Estimated by a model fitted to DFT

wurtzite GaN, C interstitial adjacent to interstitial Fe; ML-estimated HSE06 (remark: shallow levels aren't counted); position of the +2/+1 level above the VBM: 1.44 eV
wurtzite AlN, Cl atom at an interstitial site paired with a N atom at an interstitial site; ML-estimated HSE06 (remark: shallow levels aren't counted); +2/+1 level, VBM-referenced: 1.4 eV
monoclinic HfO2 (P21/c), Li_Hf substitution next to a Sr_Hf substitution; ML-estimated HSE06 (remark: shallow levels aren't counted); location of ε(0/-1) above the valence band edge: 0.99 eV
α-Al2O3, complex of Sr on the Al sublattice and the Be_Al substitutional defect at nearest-neighbour separation; estimated HSE06 (remark: shallow levels aren't counted); transition level for +2/+1 relative to the VBM: 0.39 eV
diamond cubic Si (No. 227), vanadium at an interstitial site complexed with a platinum substitutional; ML-predicted HSE (remark: shallow levels aren't counted); acceptor ionization energy (-/0): 0.9 eV
α-quartz SiO2, single Ca atom replacing Si next to the C_O substitutional defect; ML-estimated HSE06 (remark: shallow levels aren't counted); position of the 0/-1 level above the VBM: 4.6 eV
3C-SiC (F-43m), As_Si-H_i complex; ML-estimated HSE06 (remark: shallow levels aren't counted); ε(+2/0) above the valence band maximum: 1.32 eV
wurtzite ZnO, Fe occupying one Zn site and a vacancy left by a missing O atom side by side; surrogate HSE06 (remark: shallow levels aren't counted); E(+3/+2) − E_VBM: 0.45 eV
zinc-blende ZnS (F-43m), Fe_i-O_i complex; surrogate HSE06 (remark: shallow levels aren't counted); 0/-1 level, VBM-referenced: 1.93 eV
beta-Ga2O3 (C2/m), complex of substitutional N on the O site and the Na_Ga substitutional defect at nearest-neighbour separation; estimated HSE06 (remark: shallow levels aren't counted); E(-1/-2) − E_VBM: 2.74 eV
bixbyite Y2O3, complex of a Li interstitial and a Mn interstitial; estimated HSE06 (remark: shallow levels aren't counted); transition level above valence band (+4/+3): 1.39 eV
h-BN (P63/mmc), Co atom at an interstitial site beside O in place of one N atom; ML-predicted HSE06 (remark: shallow levels aren't counted); +2/+1 charge-state transition energy above the VBM: 2.17 eV
hafnon, HfSiO4, nearest-neighbor pair of a V_O vacancy and a niobium atom occupying a hafnium site; surrogate HSE06 (remark: shallow levels aren't counted); ε(+3/+1) − E_V: 2.73 eV
C (Fd-3m), nearest-neighbour configuration of Be at a site normally held by C and Pt at a site normally held by C; ML-estimated HSE06 (remark: shallow levels aren't counted); 0/-1 thermodynamic level (from VBM): 3.05 eV
2H-MoS2 (P63/mmc), Ta_Mo substitutional defect in the first coordination shell of substitutional In on the Mo site; ML-estimated HSE06 (remark: shallow levels aren't counted); transition level above valence band (-1/-2): 0.35 eV
SiGe, ordered as zinc blende (the real alloy is random), Co_Ge-Ga_Ge complex; surrogate HSE06 (remark: shallow levels aren't counted); transition level above valence band (-1/-2): 1.03 eV